Crystal  Space group  System  Theory  Remark  Transition level above valence band (0/-1) [eV]
Y2OS2  #14  Mg_{Y}  ML-r²SCAN with HSE06 band edges  further charges may be stable  0.43
HfSc2S5  #63  Hf_{S}  ML-r²SCAN with HSE06 band edges  further charges may be stable  2.39
carborundum  #186  Al_{C}  ML-r²SCAN with HSE06 band edges  further charges may be stable  2.02
GaZnCuSe3  #8  Fe_{Zn}  ML-r²SCAN with HSE06 band edges  further charges may be stable  1.36
HgCu2SiTe4  #121  Al_{Si}  ML-r²SCAN+rVV10 with HSE06 band edges  further charges may be stable  0.01
ordered Ga0.5Al0.5P  #160  Cr_{Ga}  ML-HSE  further charges may be stable  1.19
BaAg2SiSe4  #82  Rh_{Ba}  ML-r²SCAN with HSE06 band edges  further charges may be stable  0.65
Zr2N2Se  #194  C_{Se}  ML-HSE  further charges may be stable  0.57